Wherever a method is named below, the value is a machine-learned estimate of what it would give, not a calculation or measurement. Some random noise has been added.

Question: For B occupying one Si site at the interface of SiGe(001) with an overlayer of Sr (remark: an idealized interface), what is the best-site segregation energy (interface minus semiconductor interior) in estimated r2SCAN? Answer: about -0.6 eV.
The solute segregation energy (energy with the dopant at its preferred interface site less that with it in the semiconductor) that estimated r2SCAN assigns to the Pd_i defect in the interfacial region of Ta2B/Si(001) (remark: an idealized interface) is -2.2 eV.
In the case of Pd at an interstitial site placed at the Rh2Sb (relaxed from COD 7222905)-on-Si(110) interface (remark: an idealized interface), the segregation energy (minimum dopant energy over interface sites minus its energy within the semiconductor) from estimated r2SCAN is -2.0 eV.
For the total vacancy-dopant binding energy of a vacancy with one Be and two N on neighbouring lattice sites in Ge (remark: all defects neutral), estimated HSE06 yields 3.9 eV.
For the In(101)-on-Ta-ended ε-Fe2N-type Ta2N(0001) interface carrying Zr at a dose of 8.3e14 cm^-2 (remark: not checked against measurements), the relaxed work of separation expected from estimated r2SCAN is 2.7 J/m2.
For the Ga(010)/polar orthorhombic hafnia-type ZrO2(110) stack with 11.7 atoms/nm² of H between the layers (remark: not checked against measurements), the separation energy per unit area (after relaxation, impurity kept on the side that minimizes the energy) at the estimated r2SCAN level of theory is 0.40 J/m².
Going by estimated r2SCAN, the segregation energy per atom (most stable interface position minus a position inside the semiconductor) for one Pd atom in an interstitial position at the interface of NbN on Si(001) (remark: an idealized interface) should be -0.9 eV.
